ML estimates for real and hypothetical materials.

crystal	space group	theory	transverse sound speed [km/s]
CuCaGaSn	Pmmm	ML-r2SCAN	2.3
CuSc3Se8Zn3	Cmmm, no. 65	ML-r²SCAN+rVV10	2.4
Nd6InSi2Ag3Ge3	Pm	ML-r2SCAN	2.4
As3HgPSi2Zn	P1, no. 1	ML-r2SCAN	2.8
Ca2MgAsN	P4/mmm	ML-r2SCAN	4.3
Ag5Au12LaRh2	Fmmm, no. 69	ML-r2SCAN	1.4
AlTaV4	Immm, no. 71	ML-r2SCAN	2.8
Ta4Ru5In	P4/mmm	ML-r2SCAN	2.3
Co3Hf2Zr	P4/mmm, no. 123	ML-r2SCAN	2.7
PdSc2Si2	C2/m, no. 12	ML-r2SCAN	3.7
Al10Ga6Mo4Si15Y20	P2/m, no. 10	ML-r2SCAN	3.7
PdS4Se2Si2	C2/m, no. 12	ML-r²SCAN+rVV10	1.9
AlAu6CaLa2Rh2	R3m, no. 160	ML-r2SCAN	1.6
In3S7Sn2	Cmc2_1, no. 36	ML-r²SCAN+rVV10	1.9
ErMn4Al8	I4/mmm	ML-r2SCAN	4.1
CrNi4PdRh2Sc4	R-3m, no. 166	ML-r2SCAN	2.9
MgMoZn2	P4/mmm, no. 123	ML-r2SCAN	3.2
CHf4Nd8Si7	P4/mbm, no. 127	ML-r2SCAN	2.8
Ca8Ir2Sn4Sr3Zn2	Im-3m, no. 229	ML-r2SCAN	2.3
Ba2Cd2P3Sb3Sr2	P-1, no. 2	ML-r²SCAN+rVV10	2.2
PdRhScZn	Pmmm, no. 47	ML-r2SCAN	2.7
AsSb2Y3	P-3m1, no. 164	ML-r²SCAN+rVV10	2.8
Mn4Au2CoN	P-3m1	ML-r2SCAN	2.4
Al7CsFe4O17	P6_3/mmc, no. 194	ML-r²SCAN+U	4.4